Neither calculated nor measured, every value below is a machine-learned model's estimate of what the named method would find. Some random noise has been added.

Using ML-predicted r2SCAN, we find that the relaxed separation work for a film of Au(111) on O-ended delafossite-type PtCoO2(0001) with a sheet density of 4.2e14 B atoms per cm² at the interface (remark: not checked against measurements) is 1.3 J/m².
For the Co(0001)-on-corundum-type In2O3(01-12) interface carrying O at 4.7 atoms per nm² (remark: this method failed a lab check: a work of adhesion's change between two substrates), we find the ML-predicted r2SCAN+rVV10 relaxed adhesion energy (work per area to split the interface, minimized over which surface keeps the impurity) to be about 1.3 J/m².
The interfacial work of separation (both surfaces relaxed, impurity retained by the one that binds it more strongly) that ML-predicted r2SCAN assigns to the Ag(111)/α-cristobalite-type SiO2(101) boundary decorated with F at a coverage of 3/4 ML (remark: not checked against measurements) is about 0.7 J/m2.
Our ML-predicted r2SCAN+rVV10 estimate of the interfacial work of separation (both surfaces relaxed, impurity retained by the one that binds it more strongly) for matlockite-type BiOCl(001) covered first with B at 4.0 atoms per nm² and then with Ni(001) (remark: this method failed a lab check: a work of adhesion's change between two substrates) is 0.5 J/m².
According to ML-predicted r2SCAN, the relaxed separation energy per unit area for orthorhombic perovskite-type LaScO3(100) coated with Mo(110), with 5.5 F atoms per square nanometre at the boundary (remark: not checked against measurements) equals 1.7 J/m².
When the Pb(111)/B-ended aluminium diboride-type ZrB2(0001) junction incorporating a sheet density of 1.2e15 O atoms per cm² (remark: this method has passed no lab check, and failed one on pairs that react) is treated with ML-predicted r2SCAN+rVV10, the relaxed film-substrate work of separation is 0.88 J/m2.
The entry for the Rh(001)/HfO2(-111) (baddeleyite structure) boundary decorated with 6.9e14 F atoms per square centimetre (remark: this method failed a lab check: a work of adhesion's change between two substrates) records the ML-predicted r2SCAN+rVV10 relaxed interfacial work of separation as 1.96 J/m².
Going by ML-predicted r2SCAN+rVV10, the relaxed work of separation (impurity left on the energetically preferred surface) for MgF2(110) (rutile structure) covered first with 6.7e14 atoms/cm² of Al and then with Cu(111) (remark: this method failed a lab check: a work of adhesion's change between two substrates) should be 0.79 J/m².
Entry for the Bi(0001)/fluorite-type CoSi2(110) interface with 3.3 H atoms per square nanometre (remark: not checked against measurements): ML-predicted r2SCAN relaxed work of adhesion = 0.6 J/m2.
Estimated interfacial work of separation for the Tl(0001)/aluminium diboride-type MgB2(10-11) junction incorporating 12.4 atoms/nm² of S (remark: this method has passed no lab check, and failed one on pairs that react) (ML-predicted r2SCAN+rVV10): about 1.4 J/m².
